Estimated by a model fitted to DFT

With ML-predicted r²SCAN+rVV10, we obtain for cubic lanthanum monoselenide (100) grown on tetragonal PaAs2(001) a work of separation of 1.17 J/m².

With ML-predicted r²SCAN+rVV10, we obtain for cubic FeCo(110) grown on cubic zinc selenide (111)B (remark: this method failed a lab check: work of separation) a work of separation of 1.85 J/m².

Calculations on Fd-3m HfMo2(100) on Fm-3m LaMg3(100) with ML-predicted r²SCAN+rVV10 yield a work of separation of 3.44 J/m².

Calculations on tetragonal Nb4N5(100) grown on orthorhombic Hf3AlN(010) with ML-predicted r²SCAN+rVV10 yield a work of separation of 4.26 J/m².

Calculations on cubic iridium(111) grown on B3 beryllium telluride (111)A with ML-predicted r²SCAN+rVV10 (remark: this method failed a lab check: work of separation) yield a work of separation of 2.15 J/m².

Calculations on Pbcn FeAl3Si2(100) on I4/mmm La2BiO2(103) with ML-predicted r²SCAN+rVV10 yield a work of separation of 1.34 J/m².

With ML-predicted r²SCAN+rVV10, we obtain for B2 NdCd(100) grown on tetragonal chromium dioxide (110) a work of separation of 4.09 J/m².

With ML-predicted r²SCAN+rVV10, we obtain for P6/mmm NbAu2(10-10) on R-3c GaF3(01-12) (remark: this method failed a lab check: work of separation) a work of separation of 2.17 J/m².